ML estimates for possibly hypothetical materials.

Formula; Space group; Theory; Estimated E_gap [eV]
monoclinic Be3Ge2As3P3C; P21; ML-HSE06+D3; 1.2
AgCd2GaSe4; I-42m; ML-GW (G0W0 from r²SCAN); 1.5
triclinic Sc12W4O25Br10; P1; ML-HSE; 3.3
monoclinic Tl3CrBr6; P21/c; ML-HSE; 2.2
monoclinic K2InGaS4; Cm; ML-HSE; 3.1
monoclinic RaIn4Se7; Pc; ML-HSE06 with spin-orbit coupling; 1.9
trigonal H3Ti2TaO9; P-3m1; ML-HSE; 3.8
KClO4; Pma2; ML-HSE; 7.9
hexagonal CaSi2P2; P63/mmc; an ML model of an optimally tuned hybrid; 0.8
orthorhombic Nb2Mo3O14; Pmn21; ML-HSE; 2.9
cubic PbTe2O8; P213; ML-HSE; 2.3
orthorhombic CsNa2BeCl5; Immm; ML-HSE; 6.6
monoclinic Ga4SnBi2Sb2Te4; P2/m; ML-HSE; 0.4
monoclinic Sr3Nb5O15; C2/m; ML-HSE; 0.0
KNa3Ag2P2; Pm; ML-HSE; 1.3
tetragonal Sb4Ir2Pb6O21; P4/mmm; ML-HSE; 0.4